A fitted model's guesses for known or invented materials (not first-principles results):

When an amorphous SiO2/HfO2 stack with an oxide layer whose cations are 50% germanium and 50% niobium is calculated with ML-r2SCAN (remark: a learned potential made the glass; this method failed a lab check; the HfO2 is largely crystalline), the threshold voltage shift ΔVth is -0.155 V.
When amorphous Zr69Ta31 oxide is calculated with ML-r²SCAN+rVV10 (remark: a learned potential made the glass), the mass per unit volume is 6.41 g/cc.
We ran ML-r²SCAN+rVV10 on a-Hf28.5Sr11.8K5O21.3N33.4 (remark: a learned potential made the glass) and found that its energy of formation from the elements is -2.25 eV per atom.
We ran ML-r²SCAN+rVV10 on 1L-BiOBr on a Cu (110) electrode and found that its work of adhesion W_adh for rigid separation is 0.55 J/m^2.